Estimated by a model fitted to DFT

formula & functional & remark & result \\
\hline
Fm-3m Li2O(111) on F-43m ZnTe(111)B & surrogate r2SCAN+rVV10 & - & work per unit area to separate the interface into two free surfaces 0.5 J m⁻² \\
hexagonal Nb$_{3}$S$_{4}$(10$\bar{1}$0)/cubic NbRh$_{3}$(110) & surrogate r2SCAN+rVV10 & - & work per unit area to separate the interface into two free surfaces 2.5 J m⁻² \\
Pmmn Cu3Sn(021) on Pm-3m RbCaF3(100) & surrogate r2SCAN+rVV10 & this method failed a lab check: work of separation & work per unit area to separate the interface into two free surfaces 0.5 J m⁻² \\
tetragonal HfSiS(001)/tetragonal Co$_{2}$B(101) & surrogate r2SCAN+rVV10 & - & work per unit area to separate the interface into two free surfaces 1.4 J m⁻² \\
hexagonal Pm(0001)/monoclinic In$_{2}$Ge$_{2}$O$_{7}$(010) & surrogate r2SCAN+rVV10 & this method failed a lab check: work of separation & work per unit area to separate the interface into two free surfaces 3 J m⁻² \\
hexagonal Zr(10$\bar{1}$0)/tetragonal ZrS(001) & surrogate r2SCAN+rVV10 & - & work per unit area to separate the interface into two free surfaces 2.2 J m⁻² \\
VB(101)/Zr(0001) interface & surrogate r2SCAN+rVV10 & this method has passed no lab check, and failed one on pairs that react & reversible work per unit area to separate the interface into two free surfaces 4.2 J m⁻² \\
cubic C(111)/cubic ZnS(111)A & surrogate r2SCAN+rVV10 & - & work per unit area to separate the interface into two free surfaces 2 J m⁻² \\
orthorhombic TiGe$_{2}$(111)/tetragonal FePt(001) & surrogate r2SCAN+rVV10 & - & work per unit area to separate the interface into two free surfaces 3.6 J m⁻² \\
cubic Ag(111)/hexagonal WN(10$\bar{1}$0) & surrogate r2SCAN+rVV10 & - & work per unit area to separate the interface into two free surfaces 1.2 J m⁻² \\
orthorhombic GdGaO$_{3}$(100)/monoclinic As$_{2}$Se$_{3}$(010) & surrogate r2SCAN+rVV10 & - & work per unit area to separate the interface into two free surfaces 0.4 J m⁻² \\
tetragonal PtS(100)/cubic Li$_{2}$S(111) & surrogate r2SCAN+rVV10 & - & work per unit area to separate the interface into two free surfaces 1.2 J m⁻² \\
hexagonal NdGa$_{2}$(0001)/cubic Cs$_{2}$ZrCl$_{6}$(100) & surrogate r2SCAN+rVV10 & this method failed a lab check: work of separation & work per unit area to separate the interface into two free surfaces 0.4 J m⁻² \\
tetragonal SrNb$_{4}$O$_{6}$(001)/orthorhombic CsPbBr$_{3}$(010) & surrogate r2SCAN+rVV10 & this method failed a lab check: work of separation & work per unit area to separate the interface into two free surfaces 1 J m⁻² \\
cubic PtIn$_{2}$(110)/orthorhombic SrSn(111) & surrogate r2SCAN+rVV10 & - & work per unit area to separate the interface into two free surfaces 1.4 J m⁻² \\
Si-terminated Mo$_{3}$Si(110)/AgMg(110) interface & surrogate r2SCAN+rVV10 & this method has passed no lab check, and failed one on pairs that react & reversible work per unit area to separate the interface into two free surfaces 2.1 J m⁻² \\
P63/mmc AlTi4N3(0001) on Pnma CaH2(011) & surrogate r2SCAN+rVV10 & this method failed a lab check: work of separation & work per unit area to separate the interface into two free surfaces 2.1 J m⁻² \\
Y-terminated YB$_{2}$(11$\bar{2}$1)/Ce(111) interface & surrogate r2SCAN+rVV10 & this method has passed no lab check, and failed one on pairs that react & reversible work per unit area to separate the interface into two free surfaces 1.9 J m⁻² \\
hexagonal Ti$_{2}$AlC(0001)/cubic Si(100) & surrogate r2SCAN+rVV10 & this method failed a lab check: work of separation & work per unit area to separate the interface into two free surfaces 3.8 J m⁻² \\
hexagonal Ti(0001)/tetragonal CoPt(001) & surrogate r2SCAN+rVV10 & - & work per unit area to separate the interface into two free surfaces 6 J m⁻² \\
hexagonal Re(0001)/cubic Lu$_{2}$Ti$_{2}$O$_{7}$(100) & surrogate r2SCAN+rVV10 & this method failed a lab check: work of separation & work per unit area to separate the interface into two free surfaces 1.3 J m⁻² \\
cubic Li(100)/cubic SrF$_{2}$(110) & surrogate r2SCAN+rVV10 & this method failed a lab check: work of separation & work per unit area to separate the interface into two free surfaces 0.7 J m⁻² \\
hexagonal YSi$_{2}$(10$\bar{1}$1)/tetragonal TaAs(101) & surrogate r2SCAN+rVV10 & - & work per unit area to separate the interface into two free surfaces 2.1 J m⁻² \\
cubic Rh(100)/cubic SrSe(100) & surrogate r2SCAN+rVV10 & this method failed a lab check: work of separation & work per unit area to separate the interface into two free surfaces 1.7 J m⁻² \\
cubic Cu(111)/trigonal Ti$_{6}$O(0001) & surrogate r2SCAN+rVV10 & - & work per unit area to separate the interface into two free surfaces 4.1 J m⁻² \\
cubic V(110)/cubic LuS(100) & surrogate r2SCAN+rVV10 & - & work per unit area to separate the interface into two free surfaces 2.4 J m⁻² \\
R32 Ni3S2(01-12) on I4/mmm In(001) & surrogate r2SCAN+rVV10 & - & work per unit area to separate the interface into two free surfaces 2.1 J m⁻² \\
orthorhombic PtGe$_{2}$(010)/cubic Mg$_{2}$Si(110) & surrogate r2SCAN+rVV10 & this method failed a lab check: work of separation & work per unit area to separate the interface into two free surfaces 1.7 J m⁻² \\
P63/mmc Os(10-11) on P6422 TaSi2(0001) & surrogate r2SCAN+rVV10 & - & work per unit area to separate the interface into two free surfaces 5.8 J m⁻² \\
tetragonal AgInSe$_{2}$(101)/cubic ErNiSb(110) & surrogate r2SCAN+rVV10 & - & work per unit area to separate the interface into two free surfaces 1.3 J m⁻² \\
cubic Nb$_{3}$Pt(110)/hexagonal Yb$_{3}$Si$_{5}$(10$\bar{1}$1) & surrogate r2SCAN+rVV10 & - & work per unit area to separate the interface into two free surfaces 3.7 J m⁻² \\
tetragonal FePd(001)/orthorhombic YScO$_{3}$(001) & surrogate r2SCAN+rVV10 & this method failed a lab check: work of separation & work per unit area to separate the interface into two free surfaces 2.2 J m⁻² \\